Surrogate-model predictions for possibly hypothetical materials (not calculations):

[ML-r2SCAN] non-crystalline Si0.61Mg0.25Sc0.14O1.285N0.263 (remark: a learned potential made the glass): predicted bandgap energy with band tails included = 3.49 eV
[ML-r2SCAN+rVV10] trigonal VBS [P-3m1, No. 164]: plasma frequency = 2.42 eV
[ML-r2SCAN] monoclinic Ca2Hf5NbN7 [P2/m, No. 10]: plasma frequency = 3.86 eV
[ML-PBEsol+U] K5MnPdNbO5F6 [P-421m] (remark: without LO-TO splitting): top zone-centre optical mode = 779 1/cm
[ML-r2SCAN+rVV10] non-crystalline Si0.46Sn0.4Hf0.14O0.444N1.037 (remark: a learned potential made the glass): mass density ρm = 5.65 g/cc
[ML-r2SCAN+rVV10] rhombohedral K3Ag3W2O6F6 [R-3, No. 148]: predicted electronic band gap = 2.81 eV
[ML-HSE06] triclinic ScIn2GaO6 [P-1, No. 2], Si_Ga (remark: further charges may be stable): ε(+/0) − Ev = 3.75 eV
[ML-r2SCAN+U] monoclinic ZnV2O6 [P21/c, No. 14], (11-1) slab: ionization potential = 8.10 eV
[ML-r2SCAN+rVV10] cubic NdRu3C [Pm-3m, No. 221], (111) slab: work function = 4.20 eV
[ML-r2SCAN with HSE06 band edges] orthorhombic Mg5(BO3)3F [Pnma, No. 62], N_O (remark: further charges may be stable): ε(+/0) − Ev = 0.13 eV
[ML-r2SCAN] tetragonal CaCu2Ga2 [I4/mmm, No. 139]: bulk modulus B0 = 77 GPa
[ML-HSE06+SOC] InP0.3125As0.6875/GaSb0.625As0.375 on Cd0.125Mg0.875Se(110) (remark: this method failed a lab check): VBO (first layer − the second layer) = -0.52 eV
[ML-r2SCAN] triclinic Bi(SO4)F [P1, No. 1]: effective mass of holes = 2.41 m_0
[ML-r2SCAN+rVV10] RuAl(110) on a scheelite-structured CaMoO4(001) substrate (remark: this method failed a lab check): work of separation = 0.97 J/m²
[ML-r2SCAN] triclinic RbSb2N7O6 [P-1, No. 2], (010) slab, from the bulk band edges: ionization potential = 6.52 eV
[ML-r2SCAN] monoclinic Al17P18H3 [Cm, No. 8], (33-1) slab: γ_surf = 0.87 J/m²
[ML-r2SCAN] tetragonal Ca4PtAu [P4/mmm, No. 123], (001) slab: work function = 3.19 eV
[ML-BEEF-vdW, on RPBE's structures] CoGa [Pm-3m], (110) surface: ΔE_ads of H* (DFT, BEEF-vdW) = -0.27 eV
[ML-r2SCAN] MgGa2/Si(110): energy per unit interface area = 0.77 J/m²
[ML-r2SCAN+rVV10] triclinic C13H11BrO5 [P-1, No. 2], (10-1) slab: ionization potential = 5.57 eV
[ML-HSE06] rhombohedral Sc6WO12 [R-3, No. 148], (10-11) slab, from the bulk band edges: ionization potential = 7.94 eV
[ML-r2SCAN] La2Mg7 [R-3m]: E_f = -0.10 eV atom⁻¹
[ML-PBEsol+U, on the structure from r2SCAN+U] monoclinic FeTe6SbO16 [Pc, No. 7]: electronic contribution to the dielectric constant = 5.12
[an ML model of a dielectric-dependent hybrid+SOC] Pb0.5Sr0.5HfO3/Ca0.5Pb0.5Hf0.25Ge0.75O3 on SrTiO3(001) (remark: this method failed a lab check): CBO (second layer − the first layer) = -0.41 eV
[ML-r2SCAN] K2Ta3S5Cl7 [C2/c], (10-1) surface, from the bulk band edges: ionization potential = 6.02 eV
[ML-r2SCAN] tetragonal Ca2SnS4 [I-42d, No. 122], at a temperature of 300 K: κL (isotopically pure) = 0.85 W m-1 K-1
[ML-r2SCAN] CoSi–a-ZrO2 interface (remark: a learned potential made the glass; this method failed a lab check): effective work function of the metal on the dielectric = 4.13 eV
[ML-r2SCAN] Hf4B3Mo13N17 [P-31m], (10-13) surface: γ_surf = 2.28 J/m²
[ML-r2SCAN] amorphous Te46Ba29In25 oxide (remark: a learned potential made the glass): static dielectric constant = 14.0
[ML-HSE06] non-crystalline As15Se85 (remark: a learned potential made the glass): predicted band gap (tail states excluded) = 2.16 eV
[ML-r2SCAN+rVV10] GaTe monolayer/Re(0001) interface: unrelaxed work of adhesion = 1.16 J/m²
[ML-r2SCAN+rVV10] triclinic Ba6H3Br2ClO3 [P-1, No. 2]: effective mass of holes = 9.1 m_0